monoclinic NaO$_7$P$_2$Y [P2$_1$, monoclinic], at 300 K | ML-r2SCAN meta-GGA | isotopically pure lattice thermal conductivity: 1.0 W/(m K)
Na3Al3SiSn2 [P4/nmm], (102) surface | ML-r2SCAN meta-GGA | adsorption energy of OH by r2SCAN: -1.6 eV
ML WSe$_2$ supported on Sb(01-12) | ML-r²SCAN+rVV10 with HSE06 band edges (remark: this method failed a lab check) | electron barrier: 0.8 eV
FeNb2S6 [C2/m] | ML-r²SCAN+rVV10 | formation energy: -0.9 eV/atom
amorphous Ga0.6In0.4O1.5 on 4H-SiC | ML-r²SCAN with hybrid band edges (remark: a learned potential made the glass; this method failed a lab check) | electron barrier: -1.8 eV
rhombohedral GeMg$_2$Ni$_3$(10-11) surface [R-3m, rhombohedral] | ML-r2SCAN meta-GGA | surface energy: 1.7 J/m2
MgTh4N5 [I4/m], (310) surface | ML-r2SCAN meta-GGA | work function: 2.1 eV
rhombohedral Br$_6$CeLi$_2$Rb [R-3, rhombohedral] | ML-HSE06 hybrid DFT | estimated band gap: 4.6 eV
BaMg2(PO4)2 [P-3] | ML-r2SCAN meta-GGA | static dielectric constant: 7
tetragonal N$_3$Sc$_2$Zr(001) surface [P4/mmm, tetragonal] | an ML model of the study of adsorption in HSE06 (starting from r²SCAN+rVV10's structures) | adsorption energy of CO by HSE06: -0.8 eV
monoclinic Ag$_5$Se$_6$(001) surface [C2/m, monoclinic] | ML-r²SCAN+rVV10 | work function: 5.4 eV
NaTaO$_3$/LaAl$_{0.5}$In$_{0.5}$O$_3$, coherently strained to (001)-oriented SrTiO$_3$ | an ML model of a dielectric-dependent hybrid + SOC (remark: this method failed a lab check) | hole barrier from the first layer into the second: -0.1 eV
monoclinic O$_{10}$S$_3$Sc$_2$(100) surface [P2$_1$/c, monoclinic] | ML-r²SCAN+rVV10 | surface energy: 0.5 J/m2
monoclinic HgSe$_3$ [C2, monoclinic], point defect $\mathrm{Se_{Hg}}$, in the growth that favours it most | ML-r²SCAN+rVV10 with HSE06 band edges (remark: further charges may be stable) | formation energy with Fermi level in mid gap: 0.5 eV
crystalline Ti3ScN4 on amorphous Al2O3 with 4.5 O/nm² between them | ML-r2SCAN meta-GGA (remark: a learned potential made the glass) | unrelaxed work of separation: 4.1 J/m²
LaGa$_{0.75}$Sc$_{0.25}$O$_3$/NaSbO$_3$, coherently strained to (001)-oriented Ba$_{0.5}$Sr$_{0.5}$TiO$_3$ | an ML model of a dielectric-dependent hybrid + SOC (remark: this method failed a lab check) | hole barrier from the first layer into the second: 0.6 eV
glassy gallium-germanium-arsenic-selenium (32 at.% Ga, 25 at.% Ge, 10 at.% As and 33 at.% Se) | ML-r²SCAN+rVV10 (remark: a learned potential made the glass) | Young's modulus: 56 GPa
film of ErS on H-terminated diamond(110) | ML-r²SCAN with HSE06 band edges (remark: this method failed a lab check; 4f levels left out) | electron barrier: 4.6 eV
cubic HgPdPt$_2$S$_4$ [Pm-3, cubic] | ML-r2SCAN meta-GGA | formation energy: -0.4 eV/atom
tetragonal La$_{10}$PdSn$_{12}$V(221) surface [P4/mmm, tetragonal] | ML-r2SCAN meta-GGA | surface energy: 0.9 J/m2
monoclinic Cu$_3$LaMg$_6$Nd$_2$S$_8$Te$_4$ [Cc, monoclinic] | ML-r²SCAN+rVV10 | shear modulus: 25 GPa
glassy tin-arsenic-antimony-selenium (28 at.% Sn, 29 at.% As, 25 at.% Sb and 18 at.% Se) | ML-r²SCAN with HSE06's shift (remark: a learned potential made the glass; this method failed a lab check) | estimated Tauc gap: 0.3 eV
amorphous Zn74Fe16Si10 oxide | ML-r²SCAN+rVV10 (remark: a learned potential made the glass) | Young's modulus: 89 GPa
ZrFe2 [Fd-3m] | ML-r2SCAN meta-GGA (remark: without LO-TO splitting) | highest zone-center phonon frequency: 319 cm-1
monoclinic CoNiO$_2$(13-3) surface [C2/m, monoclinic] | ML-r²SCAN+U | surface energy: 1.0 J/m2
trigonal S$_2$Sn [P-3m1, trigonal], point defect $\mathrm{Sb_{Sn}}$ | ML-r²SCAN+rVV10 with HSE06 band edges (remark: further charges may be stable) | transition level above valence band (+1/0): 1.5 eV
monoclinic CuF$_5$Fe(312) surface [C2/c, monoclinic], from the bulk band edges | ML-r²SCAN+U | ionization energy: 8.7 eV
amorphous Ta97Ge3 oxide | ML-r²SCAN+rVV10 (remark: a learned potential made the glass) | density: 7.4 g/cm³
monoclinic BiLiPtSn [P2$_1$/m, monoclinic] | ML-r2SCAN meta-GGA | shear modulus: 22 GPa
InAlP (In fraction 0.3125)/In$_{0.5625}$Al$_{0.4375}$As$_{0.25}$P$_{0.75}$, coherently strained to (110)-oriented Al$_{0.5}$Ga$_{0.5}$As | ML-HSE06 + SOC (remark: this method failed a lab check) | electron barrier from the first layer into the second: 0.1 eV
film of TiIr$_3$ on ZnO(000-1) | ML-r2SCAN meta-GGA | interface energy: 0.2 J/m²
stack with a mixed oxide of aluminum (50%) and samarium (50%) between amorphous SiO$_2$ and amorphous HfO$_2$ | ML-r2SCAN meta-GGA (remark: a learned potential made the glass; this method failed a lab check; the HfO2 is largely crystalline) | threshold shift: -0.25 V